Calculated results with some random noise added

According to approximate HSE06, the La-La pair (La_Hf–La_Hf) in ferroelectric orthorhombic HfO2 has a binding energy of the complex for neutral pair from neutral constituents (isolated defects minus complex) of 0.73 eV.
At the approximate HSE06 level, the Li-Li pair (Li_Al–Li_Al) in wurtzite AlN (space group #186) (remark: the host may rearrange around Li_Al–Li_Al(0); Li_Al–Li_Al can rearrange into a lower defect) shows a binding energy of the complex for neutral pair from neutral constituents (isolated defects minus complex) of 0.67 eV.
At the approximate HSE06 level, the Ti-B pair (Ti_Hf–B_Si) in zircon-type HfSiO4 shows a binding energy of the complex for B_Si¹⁻ + Ti_Hf¹⁻ ⇌ (B_Si-Ti_Hf)²⁻ (isolated defects minus complex) of -0.07 eV.
According to approximate HSE06, Ca on Zr's site next to F on O's site in monoclinic ZrO2 (space group P21/c) (remark: the host may rearrange around Ca_Zr(0)) has a binding energy of the complex for neutral pair from neutral constituents (isolated defects minus complex) of 3.91 eV.
At the approximate HSE06 level, Al on Si's site next to C on Si's site in beta-Si3N4 (space group P63/m) shows a binding energy of the complex for Al_Si¹⁻ + C_Si¹⁻ ⇌ (Al_Si-C_Si)²⁻ (isolated defects minus complex) of -0.17 eV.
At the approximate HSE06 level, F on O's site next to interstitial O in hexagonal La2O3 (space group P-3m1) (remark: F_O–O_i(-1) has rearranged away from the named sites) shows a binding energy of the complex for F_O¹⁺ + O_i²⁻ ⇌ (F_O-O_i)¹⁻ (isolated defects minus complex) of 0.67 eV.
At the approximate HSE06 level, the O-S pair (O_i–S_Ge) in diamond-cubic Ge shows a binding energy of the complex for S_Ge¹⁺ + O_i⁰ ⇌ (S_Ge-O_i)¹⁺ (isolated defects minus complex) of 0.34 eV.
According to approximate HSE06, the Al-Al pair (Al_Si–Al_Si) in alpha-quartz SiO2 (space group #154) has a binding energy of the complex for Al_Si¹⁻ + Al_Si¹⁻ ⇌ (Al_Si-Al_Si)²⁻ (isolated defects minus complex) of -1.52 eV.
According to approximate HSE06, B on C's site next to Mg on C's site in C (space group Fd-3m) has a binding energy of the complex for EF = Ev + Eg/2 (isolated defects minus complex) of 0.29 eV.
At the approximate HSE06 level, Ga on Ge's site next to N on O's site in rutile GeO2 (space group P42/mnm) shows a binding energy of the complex for Ga_Ge¹⁻ + N_O⁰ ⇌ (Ga_Ge-N_O)¹⁻ (isolated defects minus complex) of -0.48 eV.
At the approximate HSE06 level, the Mn-Li pair (Mn_Ga–Li_Ga) in wurtzite GaN (space group #186) shows a binding energy of the complex for Li_Ga¹⁻ + Mn_Ga⁰ ⇌ (Li_Ga-Mn_Ga)¹⁻ (isolated defects minus complex) of 1.16 eV.
According to approximate HSE06, Al on Ga's site next to Mg on Ga's site in beta-Ga2O3 (space group C2/m) has a binding energy of the complex for Al_Ga⁰ + Mg_Ga¹⁻ ⇌ (Al_Ga-Mg_Ga)¹⁻ (isolated defects minus complex) of 0.21 eV.
At the approximate HSE06 level, Al on Sn's site next to Ga on Sn's site in rutile SnO2 (space group P42/mnm) shows a binding energy of the complex for EF = Ev + Eg/2 (isolated defects minus complex) of -0.36 eV.
According to approximate HSE06, the Mg-Cd pair (Mg_Ga–Cd_Ga) in cubic GaP has a binding energy of the complex for Cd_Ga¹⁻ + Mg_Ga¹⁻ + 2 h⁺ ⇌ (Cd_Ga-Mg_Ga)⁰ (isolated defects minus complex) of 0.36 eV.
At the approximate HSE06 level, the Cu-N pair (Cu_i–N_O) in α-Al2O3 (space group #167) shows a binding energy of the complex for N_O¹⁻ + Cu_i¹⁺ ⇌ (N_O-Cu_i)⁰ (isolated defects minus complex) of 0.97 eV.
At the approximate HSE06 level, Ga on As's site next to Mg on Ga's site in zinc-blende GaAs (space group F-43m) shows a binding energy of the complex for Ga_As¹⁺ + Mg_Ga¹⁻ + 3 h⁺ ⇌ (Ga_As-Mg_Ga)³⁺ (isolated defects minus complex) of 0.51 eV.
According to approximate HSE06, the C-As pair (C_As–As_B) in c-BAs (remark: As_B–C_As can rearrange into a lower defect) has a binding energy of the complex for n-type limit, EF = Ec (isolated defects minus complex) of 1.35 eV.
According to approximate HSE06, the H-H pair (H_i–H_i) in zincblende GaSb has a binding energy of the complex for neutral pair from neutral constituents (isolated defects minus complex) of 2.7 eV.
According to approximate HSE06, C on B's site next to a vacancy of N in BN (space group F-43m) (remark: C_B–v_N(-2) can rearrange into a lower defect; the host may rearrange around C_B–v_N(-2); C_B–v_N can rearrange into a lower defect; v_N can rearrange into a lower defect) has a binding energy of the complex for C_B¹⁻ + V_N¹⁻ ⇌ (C_B-V_N)²⁻ (isolated defects minus complex) of 3.44 eV.
At the approximate HSE06 level, N on O's site next to W on Hf's site in HfZrO4 (space group Pc) (an ordered alloy) (remark: some electrons of N_O–W_Hf(-5) may be the host's own; N_O–W_Hf(-5) may not be converged; some electrons of W_Hf(-6) may be the host's own; W_Hf(-6) may not be converged; the host may rearrange around W_Hf(-6); a level of N_O–W_Hf may be missing) shows a binding energy of the complex for n-type limit, EF = Ec (isolated defects minus complex) of -0.09 eV.
According to approximate HSE06, the Ga-Ga pair (Ga_Si–Ga_Si) in diamond cubic Si has a binding energy of the complex for Ga_Si¹⁻ + Ga_Si¹⁻ ⇌ (Ga_Si-Ga_Si)²⁻ (isolated defects minus complex) of -0.24 eV.
According to approximate HSE06, the Zn-C pair (Zn_In–C_P) in cubic InP (space group #216) (remark: C_P–Zn_In(+2) can rearrange into a lower defect; the host may rearrange around C_P–Zn_In(+2)) has a binding energy of the complex for p-type limit, EF = Ev (isolated defects minus complex) of 0.45 eV.